ML-r2SCAN+rVV10 predicts that a neutral missing Sr atom in KOSc3Sr4 [#140] (Sr-rich) has an E_f of 1.14 eV. ML-DFT-HSE06 predicts that Tl3InTeSe3 [Cc] has a predicted electronic band gap of 1.19 eV.